Estimated by a model fitted to DFT

{"formula": "zinc-blende InP", "case": "single Sn atom replacing In adjacent to Ag occupying one In site", "xc": "estimated HSE06", "energy gain upon Ag_In(-1) + Sn_In(+1) → Ag_In–Sn_In(0) [eV]": 0.35}
{"formula": "CdTe", "sg": "F-43m", "case": "Zr_Cd–V_Cd pair [0], zinc-blende", "xc": "estimated r2SCAN", "kinetic barrier to long-range diffusion [eV]": 1.34}
{"formula": "HfO2", "sg": "P21/c", "case": "migration of interstitial Ru, monoclinic, charge +2", "xc": "ML-predicted r2SCAN", "energy barrier for diffusion (excluding formation) [eV]": 3.5}
{"formula": "α-quartz SiO2", "sg": "P3221", "case": "Si on O's site next to interstitial F", "xc": "surrogate HSE06", "association energy for Si_O(0) + F_i(-1) → Si_O–F_i(-1) [eV]": 1.47}
{"formula": "zinc-blende SiGe", "case": "single Zn atom replacing Si and Cd on the Ge sublattice on neighbouring sites, an ordered alloy", "xc": "ML-HSE06", "neutral binding energy [eV]": 0.83}
{"formula": "quartz-type GeO2", "case": "Hf at a Ge site beside a C_Ge substitution", "xc": "surrogate HSE06", "remark": "shallow levels aren't counted", "ε(+1/0) measured down from the conduction band edge [eV]": 4.53}
{"formula": "InGaZnO4", "sg": "P2/m", "case": "Re on Ga's site next to interstitial F, an ordered alloy", "xc": "surrogate HSE06", "binding energy (positive if they attract) (Re_Ga(+1) + F_i(-1) → Re_Ga–F_i(0)) [eV]": 0.72}
{"formula": "wurtzite ZnO", "case": "substitutional Ba on the Zn site adjacent to interstitial Li", "xc": "estimated HSE06", "binding energy of the complex formed via Ba_Zn(0) + Li_i(+1) → Ba_Zn–Li_i(+1) [eV]": 0.14}
{"formula": "anatase TiO2", "sg": "I41/amd", "case": "tungsten on the titanium site beside carbon at an oxygen site", "xc": "surrogate HSE06", "energy lowering upon pairing, C_O(+6) + W_Ti(+2) → C_O–W_Ti(+8) [eV]": -1.07}
{"formula": "A-La2O3", "case": "first-neighbour pair formed by an interstitial O atom and substitutional C on the La site", "xc": "estimated HSE06", "pair binding energy at total charge +4 [eV]": 0.06}
{"formula": "ZnTe", "sg": "F-43m", "case": "Al on Zn's site next to F on Te's site", "xc": "ML-predicted HSE06", "remark": "shallow levels aren't counted", "energy of the 0/-2 transition above the valence band top [eV]": 2.24}
{"formula": "β-Ga2O3", "sg": "C2/m", "case": "Cl substituting for O beside Ba on the Ga site", "xc": "ML-predicted HSE06", "neutral binding energy [eV]": 3.65}
{"formula": "Y2O3", "sg": "Ia-3", "case": "interstitial B in the +3 charge state, bixbyite", "xc": "ML-r2SCAN", "energy barrier for diffusion (excluding formation) [eV]": 1.73}
{"formula": "MgO", "sg": "Fm-3m", "case": "Se interstitial in charge state +2, rock-salt", "xc": "estimated HSE06", "migration barrier [eV]": 1.27}
{"formula": "tetragonal SrTiO3", "sg": "I4/mcm", "case": "Fe at a site normally held by Ti and one Nb atom in place of a host Ti atom side by side", "xc": "ML-HSE06", "remark": "shallow levels aren't counted", "position of the +1/0 level above the VBM [eV]": 0.84}
{"formula": "m-ZrO2", "case": "Ge on Zr's site next to In on Zr's site", "xc": "ML-estimated HSE06", "reaction energy gain for Ge_Zr(-2) + In_Zr(-1) → Ge_Zr–In_Zr(-3) [eV]": -0.18}